Machine-learning estimates, not calculations

C2/m AlNbO4(001)/Pnnm Bi2O2S(110) junction by ML-r²SCAN+rVV10 → work of separation 0.9 J/m²
Pnma TiB(101)/Im-3m W(111) junction by ML-r²SCAN+rVV10 → work of separation 4.9 J/m²
Pnma Cr3C2(100)/Cmcm DyCl3(010) junction by ML-r²SCAN+rVV10 (remark: this method failed a lab check: work of separation) → work of separation 1.1 J/m²
Tl(0001) on NaCl(001) by ML-r²SCAN+rVV10 (remark: this method failed a lab check: a work of adhesion's change between two substrates) → work of separation 0.3 J/m²
Pm-3m MgPd(100)/Pm-3m PrMg(110) junction by ML-r²SCAN+rVV10 → work of separation 2.8 J/m²
Pm-3m Ti3AlC(100)/P42/mnm RuO2(100) junction by ML-r²SCAN+rVV10 → work of separation 5.4 J/m²
Pm-3m ScPt3(100)/Pm-3m LaSn3(110) junction by ML-r²SCAN+rVV10 → work of separation 2.9 J/m²
Y(0001) on ReB2(10−10) (rhenium diboride structure) by ML-r²SCAN+rVV10 (remark: this method has passed no lab check, and failed one on pairs that react) → work of separation 4 J/m²
I41/amd Sn(110)/Fd-3m HfW2(111) junction by ML-r²SCAN+rVV10 → work of separation 3.5 J/m²
Fm-3m CoSi2(111)/P63/mmc ZrNi3(10-10) junction by ML-r²SCAN+rVV10 → work of separation 4.2 J/m²
P3221 SiO2(10-11)/F-43m ErAuSn(110) junction by ML-r²SCAN+rVV10 → work of separation 2.7 J/m²
I4/m Ti4O5(100)/Fm-3m K2S(111) junction by ML-r²SCAN+rVV10 (remark: this method failed a lab check: work of separation) → work of separation 0.5 J/m²
Fm-3m Rh2P(110)/P4/mcc TaTe4(110) junction by ML-r²SCAN+rVV10 → work of separation 1.3 J/m²
P63/mmc NiAs(10-11) on R-3m PtCoO2(11-20) by ML-r²SCAN+rVV10 → work of separation 2.1 J/m²
Cmcm ScGe(111)/I41md NbP(001) junction by ML-r²SCAN+rVV10 → work of separation 3.3 J/m²
Pm-3n Nb3Sn(110) on Fm-3m ZrO2(110) by ML-r²SCAN+rVV10 (remark: this method failed a lab check: work of separation) → work of separation 2.5 J/m²
P6/mmm AlB2(10-11) on Fddd TiSi2(001) by ML-r²SCAN+rVV10 → work of separation 2.6 J/m²
P63/mmc Hf(0001)/Fm-3m Cu(100) junction by ML-r²SCAN+rVV10 → work of separation 3.9 J/m²
P63/mcm Zr5Al3C(10-11) on Fm-3m Ca(111) by ML-r²SCAN+rVV10 → work of separation 1.8 J/m²
P63/mmc PtSn(10-11)/I-42d ZnSnP2(110) junction by ML-r²SCAN+rVV10 (remark: this method failed a lab check: work of separation) → work of separation 1.7 J/m²
Pnma ThSe2(101) on R-3m KDyS2(10-14) by ML-r²SCAN+rVV10 → work of separation 0.4 J/m²
P-3m1 Sb2Te(0001)/P63/mmc Zn(0001) junction by ML-r²SCAN+rVV10 → work of separation 0.6 J/m²
Cu(001) on KCl(110) (rock salt structure) by ML-r²SCAN+rVV10 (remark: this method failed a lab check: a work of adhesion's change between two substrates) → work of separation 0.5 J/m²
Fm-3m YH2(111) on P63/mmc Li3P(10-10) by ML-r²SCAN+rVV10 (remark: this method failed a lab check: work of separation) → work of separation 0.7 J/m²
P6/mmm YB2(10-11)/F-43m GaP(110) junction by ML-r²SCAN+rVV10 (remark: this method failed a lab check: work of separation) → work of separation 2 J/m²
Cmcm VB(010)/P-3m1 Ta2C(10-10) junction by ML-r²SCAN+rVV10 → work of separation 5.9 J/m²
Im-3m Ta(111)/C2/m Pt3Si(11-1) junction by ML-r²SCAN+rVV10 → work of separation 5.1 J/m²
RuAl(110) on Mo-terminated Mo3Si(001) by ML-r²SCAN+rVV10 (remark: this method has passed no lab check, and failed one on pairs that react) → work of separation 3.9 J/m²
Pm-3n Nb3Sn(100)/Fd-3m Y2Ti2O7(100) junction by ML-r²SCAN+rVV10 (remark: this method failed a lab check: work of separation) → work of separation 1.7 J/m²
I4/m Hf5Te4(100)/I41/a CaZnF4(001) junction by ML-r²SCAN+rVV10 (remark: this method failed a lab check: work of separation) → work of separation 0.8 J/m²
I41/amd Sn(110) on P63/mmc Ru(10-11) by ML-r²SCAN+rVV10 → work of separation 3.2 J/m²
Os(0001) on NbB(010) by ML-r²SCAN+rVV10 (remark: this method has passed no lab check, and failed one on pairs that react) → work of separation 5.3 J/m²